Machine-learning estimates, not calculations

{"formula": "cubic ThGe(100)/hexagonal LaCu₂(10-11) interface", "xc": "estimated r2SCAN+rVV10", "work of separation W_sep [J/m^2]": 1.9}
{"formula": "orthorhombic Cs₂S₃(010)/cubic Cu₃VS₄(110) interface", "xc": "estimated r2SCAN+rVV10", "work of separation W_sep [J/m^2]": 0.6}